Estimated by a model fitted to DFT

{"formula": "MgO (magnesium monoxide)", "sg": "Fm-3m", "case": "C–N complex (C_i–N_O)", "xc": "surrogate HSE06", "remark": "shallow levels aren't counted", "charge-state transition level (+/0) referenced to the VBM [eV]": 3.51}
{"formula": "wurtzite gallium mononitride", "case": "Li–Cr complex (Li_i–Cr_i)", "xc": "ML-estimated HSE06", "remark": "shallow levels aren't counted", "charge-state transition level (4+/3+) referenced to the VBM [eV]": 0.16}
{"formula": "diamond cubic Si", "sg": "Fd-3m", "case": "Se on Si's site next to interstitial Na", "xc": "ML-estimated HSE06", "remark": "shallow levels aren't counted", "charge-state transition level (2+/+) referenced to the VBM [eV]": 0.21}
{"formula": "wurtzite ZnO", "sg": "P63mc", "case": "B on Zn's site next to Nb on Zn's site", "xc": "ML-estimated HSE06", "remark": "shallow levels aren't counted", "charge-state transition level (3+/2+) referenced to the VBM [eV]": 1.67}
{"formula": "beta-trisilicon tetranitride", "case": "H–Nb complex (H_i–Nb_Si)", "xc": "estimated HSE06", "remark": "shallow levels aren't counted", "charge-state transition level (2+/0) referenced to the VBM [eV]": 2.05}
{"formula": "wurtzite aluminium nitride", "case": "Cl–Na complex (Cl_i–Na_Al)", "xc": "ML-HSE06", "remark": "shallow levels aren't counted", "charge-state transition level (2+/+) referenced to the VBM [eV]": 0.07}
{"formula": "rhombohedral perovskite lanthanum aluminium oxide", "case": "Y–Ta complex (Y_La–Ta_Al)", "xc": "estimated HSE06", "remark": "shallow levels aren't counted", "charge-state transition level (2+/+) referenced to the VBM [eV]": 4.42}
{"formula": "monoclinic zirconium(IV) oxide", "case": "Sc–In complex (Sc_Zr–In_Zr)", "xc": "surrogate HSE06", "remark": "shallow levels aren't counted", "charge-state transition level (0/2-) referenced to the VBM [eV]": 1.17}
{"formula": "BN (boron nitride)", "sg": "F-43m", "case": "P–Na complex (P_N–Na_B)", "xc": "surrogate HSE06", "remark": "shallow levels aren't counted", "acceptor ionization energy (0/-) [eV]": 2.64}
{"formula": "HfO2 (hafnium(IV) oxide)", "sg": "Pca2_1", "case": "N–Sc complex (N_i–Sc_Hf)", "xc": "ML-HSE06", "remark": "shallow levels aren't counted", "charge-state transition level (-/2-) referenced to the VBM [eV]": 2.85}
{"formula": "zinc-blende SiGe", "case": "Co–C complex (Co_i–C_Ge), alloy with ordered site occupancy", "xc": "ML-estimated HSE06", "remark": "shallow levels aren't counted", "charge-state transition level (+/0) referenced to the VBM [eV]": 0.84}
{"formula": "α-germanium", "case": "Cu–Cl complex (Cu_i–Cl_Ge)", "xc": "ML-predicted HSE06", "remark": "shallow levels aren't counted", "charge-state transition level (2+/+) referenced to the VBM [eV]": 0.32}
{"formula": "C (carbon)", "sg": "Fd-3m", "case": "O–Cr complex (O_C–Cr_C)", "xc": "estimated HSE06", "remark": "shallow levels aren't counted", "acceptor ionization energy (0/-) [eV]": 3.65}
{"formula": "molybdenite (moly disulfide)", "sg": "P6_3/mmc", "case": "Sr–La complex (Sr_Mo–La_Mo)", "xc": "estimated HSE06", "remark": "shallow levels aren't counted", "charge-state transition level (2-/3-) referenced to the VBM [eV]": 1.26}
{"formula": "bixbyite diindium trioxide", "case": "H–Sr complex (H_i–Sr_In)", "xc": "surrogate HSE06", "remark": "shallow levels aren't counted", "charge-state transition level (+/0) referenced to the VBM [eV]": 0.35}
{"formula": "α-aluminum(III) oxide", "case": "Sn–Cl complex (Sn_Al–Cl_O)", "xc": "estimated HSE06", "remark": "shallow levels aren't counted", "charge-state transition level (0/2-) referenced to the VBM [eV]": 7.75}
{"formula": "C-type yttrium sesquioxide", "case": "Na–In complex (Na_i–In_Y)", "xc": "surrogate HSE06", "remark": "shallow levels aren't counted", "charge-state transition level (+/-) referenced to the VBM [eV]": 4.89}